All results below come from a machine-learned surrogate that estimates what the named method would give; none is a calculation or measurement. Some random noise has been added.

Modelling the interface between TiN (001) and Zr-ended aluminium diboride-structured ZrB2 (0001) containing 3.8e14 atoms/cm² of S (remark: this method has passed no lab check, and failed one on pairs that react) with ML-r2SCAN+rVV10, one finds that the work of adhesion (energy per area to part the interface into relaxed surfaces, leaving the impurity where the energy is lower) is 0.6 J/m².
Method: ML-r²SCAN; property: energy of segregation (dopant at the optimal interface site minus dopant in the semiconductor); structure: one Al atom in place of a host Ge atom at the interface between Sn (white tin) and Ge (100) (remark: an idealized interface); value: -0.12 eV.
Applied to Bi on a host lattice site placed at the LaGe-on-Ge (110) interface (remark: an idealized interface), ML-r²SCAN gives the segregation energy per atom (most stable interface position minus a position inside the semiconductor) as -1.7 eV.
The ML-r2SCAN+rVV10 value of the interfacial work of separation for the Ni (111)/Ga2O3 (0001) (corundum type) boundary decorated with Si impurities at 1.2e15 cm⁻² (remark: this method failed a lab check: a work of adhesion's change between two substrates) is about 1.4 J/m².
We consider Au (001) deposited over F at 1.00 monolayer coverage on aluminium diboride-structured ScB2 (10-11) (remark: this method has passed no lab check, and failed one on pairs that react), for which the ML-r2SCAN+rVV10 relaxed work of separation (cost per unit area of detaching the film, with the impurity on the more favourable face) is about 0.5 J/m².
With the ML-r²SCAN functional, the relaxed separation work (lower of the values for leaving the impurity on the film or on the substrate) for Os (0001) on TiO2 (100) (rutile type) with H at 13.3 atoms per nm² between them (remark: not checked against measurements) works out to about 0.09 J/m².
In this work, the interfacial dopant segregation energy for the H interstitial at the plane of contact between Lu (hcp) and Si (111) (remark: an idealized interface) at the ML-r²SCAN level is -1.44 eV.
The entry for Sr on Si's site next to interstitial Ru in zinc-blende SiGe (F-43m, an ordered alloy) records the ML-HSE association energy (> 0 is attractive) for neutral pair from neutral constituents as about 2.3 eV.
In this work, the work of adhesion (energy per area to part the interface into relaxed surfaces, leaving the impurity where the energy is lower) for Mo (110) in contact with HfO2 (111) (baddeleyite type) across an interface containing 4.1 atoms/nm² of N (remark: this method failed a lab check: a work of adhesion's change between two substrates) at the ML-r2SCAN+rVV10 level is 1.62 J/m².
The interfacial segregation energy (energy at the preferred interface site, taking the semiconductor interior as zero) for the a-SiO1.22N0.52/SiGe (100) heterointerface hosting one C atom in an interstitial position (remark: an idealized interface; a learned potential made the glass), according to ML-r²SCAN, is -1.2 eV.
Result for Y on Ga's site next to interstitial N in InGaZnO4 (P2/m, an ordered alloy), ML-HSE level, binding energy for neutral pair from neutral constituents (isolated defects minus complex): 0.5 eV.
The short answer is that the ML-r2SCAN+rVV10 relaxed separation work (lower of the values for leaving the impurity on the film or on the substrate) for La (001) in contact with wurtzite-structured GaN (11-20) across an interface containing O at a coverage of 1.67 ML (remark: this method failed its lab check) is about 1.0 J/m².
In the case of substitutional Be on the Si site at the La2Ni3 (relaxed from COD 1540869)/Si (100) interface (remark: an idealized interface), the segregation energy (minimum dopant energy over interface sites minus its energy within the semiconductor) from ML-r²SCAN is -1.7 eV.
For reference, the ML-HSE E_bind (> 0 is attractive) for neutral pair from neutral constituents for the strontium–platinum complex (Sr_Ge–Pt_i) in zincblende SiGe (ordered arrangement of the alloy atoms) is 3.3 eV.
The short answer is that the ML-HSE association energy for neutral pair from neutral constituents (positive = bound) for a Mn–W defect pair ($\mathrm{Mn_{i}}$–$\mathrm{W_{B}}$) in zinc-blende boron nitride is 0.6 eV.
Here the segregation energy (negative when the best interface site is more stable than a site inside the semiconductor) for interstitial Ta at the interface of NiSi2 on Si (110) (remark: an idealized interface) is given by ML-r²SCAN as -2.7 eV.
The predicted attachment energy (one extra neutral interstitial joining a neutral cluster, positive if bound) for the defect in silicon-I made by adding an interstitial Mn atom to the vacancy-centred Te3V cluster, using ML-HSE, is about 1.1 eV.
Note that the ML-HSE binding energy of the complex (neutral defects, positive if bound) for the F_As–O_As pair in CuAu-I ordered GaInAs2 (alloy in an ordered configuration) is about 0.4 eV.
